Learned estimates of DFT results for possibly hypothetical materials (not calculations).

When TcBa2LiO6 (space group No. 225) (calculated at 300 K) is calculated with ML-r²SCAN, the phonon thermal diffusivity Dph is 1.1 mm²/s.
When PbBaSi2O6 (space group No. 4) (calculated at 300 K) is calculated with ML-r²SCAN, the phonon thermal diffusivity Dph is 0.8 mm²/s.